Approximate values from a learned model for possibly hypothetical materials:

formula  space group  theory  ε2 at 0.75 eV excluding the intraband (Drude) term
ZrGa5Fe6  Immm  ML-r2SCAN  44
Zr2O2Zn  P4/mbm  ML-r2SCAN  21
TaGa5Sb2  P-4m2  ML-r2SCAN  39
V2MgCo  P4/mmm  ML-r2SCAN  35
SrVAu4  Cmcm  ML-r2SCAN  43
Ba9Co6Sn5As2N2  P2/m  ML-r2SCAN  17
Sc2MoGe3  P63/mmc  ML-r2SCAN  30
BaHfRh  I4/mmm  ML-r2SCAN  25
ScZn8CuSn2Ir4  P-1  ML-r2SCAN  40
Cu5Ag2Zn  I4/mmm  ML-r2SCAN  18
Sr6Co2Pt  P-31m  ML-r2SCAN+rVV10  30
Sb6As7  Pm  ML-r2SCAN  39
Ba6Ge5  Immm  ML-r2SCAN  12
VNi5In4  P2/c  ML-r2SCAN  51
HfScMgGa  F-43m  ML-r2SCAN  38
La4Ir2Sn  I-42d  ML-r2SCAN  43
Mg3Ta2Al18  Fd-3m  ML-r2SCAN  84
La3NiIn3S2  P-62m  ML-r2SCAN  24
Y10Al5In2Ag3  Fm-3m  ML-r2SCAN  32
Gd2Y6Zn6Ag4Ge3  C2/m  ML-r2SCAN  40
SbTeSe  C2/m  ML-r2SCAN  9
Sr2In12SnIrAu12  C2  ML-r2SCAN  78
Ba4Sr3Ga5As8Pd9  C2  ML-r2SCAN  17
YNiPd  Imma  ML-r2SCAN  56